tetragonal W₂Co in I4/mcm, V_W×, μ_W at the W-rich limit / ML-r²SCAN / ΔM_tot 0.00 Bohr magnetons
trigonal Ba₄P₂O₉ in P3̄c1, V_O×, μ_O at the O-rich limit / ML-r²SCAN / ΔM_tot 0.00 Bohr magnetons
cubic Nb₃Ir in Pm3̄n, V_Ir×, μ_Ir at the Ir-rich limit / ML-r²SCAN / ΔM_tot -0.01 Bohr magnetons
monoclinic Sc₄CS in P2/m, V_Sc×, μ_Sc at the Sc-rich limit / ML-r²SCAN / ΔM_tot 1.18 Bohr magnetons
monoclinic C₇H₁₃NO₄ in Pc, V_C×, μ_C at the C-rich limit / ML-r²SCAN / ΔM_tot -0.02 Bohr magnetons
monoclinic Ca₄Ti₂O₉ in P2₁/c, V_Ca×, μ_Ca at the Ca-rich limit / ML-r²SCAN / ΔM_tot 0.10 Bohr magnetons
tetragonal Cu₂BeGeSe₄ in I4̄2m, V_Se×, μ_Se at the Se-rich limit / ML-r²SCAN / ΔM_tot 0.00 Bohr magnetons
HfZnSn2Mo2 in Pmmm, neutral Sn vacancy, Sn-rich / ML-r²SCAN / ΔM_tot -0.01 Bohr magnetons